Estimated by a model fitted to DFT

At the ML-estimated HSE06 hybrid DFT level, Hf migration by the interstitial mechanism in ZrO2 [P21/c] (monoclinic, charge 0) shows a migration barrier of 2.39 eV.
At the estimated r2SCAN meta-GGA level, B migration by the interstitial mechanism in Y2O3 [Ia-3] (bixbyite, charge -1) shows a migration barrier of 1.85 eV.